compound, symmetry, method, result
strontium silver uranium selenide (Sr2Ag2USe5), C2/m, ML-r2SCAN + spin-orbit coupling, spin splitting ΔE_VB 0.0 meV
magnesium zinc molybdenum nitride (Mg2ZnMoN4), I-42m, ML-r²SCAN, reflectance R (hν < E_g) 0.17
lanthanum niobium selenide (La4NbSe3), Pmmm, ML-r2SCAN+rVV10, mean atomic volume 28 Å³/atom
aluminum copper tungsten oxide (Al2Cu3W2O12), C2/m, ML-r2SCAN+U, Debye temperature from the first moment of the phonon density of states 767 K
Al2CuSi, C2, ML-r²SCAN, crystal binding energy relative to isolated atoms 3.9 eV per atom
potassium calcium oxide (KCaO2), Cmcm, ML-r2SCAN + spin-orbit coupling, conduction band spin-splitting energy 0 meV
lanthanum rhodium platinum silicide (La2RhPt7Si), Amm2, ML-r²SCAN, ρλ product along the best axis 14 ×10⁻¹⁶ Ω m²
scandium antimonide (ScSb), I4/mmm, ML-r2SCAN+rVV10, formation energy per atom including spin-orbit coupling -1.0 eV per atom